# Surrogate-model predictions for known or invented materials

formula, symmetry, theory, polaron binding energy E_p (holes) [meV]
La3ONSe2, C2/m, ML-r2SCAN, 122